Estimates from a network trained on simulations for materials that may not exist (not calculations):

β-Ga2O3/β-Al0.25In0.5Ga1.25O3 heterojunction, strained to β-Ga2O3 (001) by an ML model of a dielectric-dependent hybrid + SOC (remark: this method failed a lab check) -> valence-band offset (β-Ga2O3 minus β-Al0.25In0.5Ga1.25O3) -0.19 eV
(0 0 1)-oriented Al24HfGe5O48 surface (P2/m) by ML-DFT (r2SCAN) -> ionization energy 7.54 eV
(0 2 1)-oriented La8TiPd24Ga15 surface (Cmm2) by ML-DFT (r2SCAN) -> surface energy σ 1.26 J m-2
ML SnO/V (110) by ML-r2SCAN+rVV10 -> unrelaxed separation energy per unit area 1.79 J m-2
samarium monotelluride (SmTe) (P42/mnm), (1 1 0) face by ML-r2SCAN+rVV10 -> surface energy σ 0.66 J m-2
Al0.625In0.375P/Al0.9375In0.0625As heterojunction, strained to GaAs (001) by ML-HSE06 + SOC (remark: this method failed a lab check) -> conduction-band offset (In0.0625Al0.9375As minus In0.375Al0.625P) 0.12 eV
film of SiO2 (101) (P41212) on hexagonal Ru (0001) by ML-r2SCAN+rVV10 (remark: this method failed a lab check) -> interfacial work of separation 2.45 J m-2
Sr3As2 (P-3m1) by ML-hybrid DFT (HSE06) -> estimated band gap 1.37 eV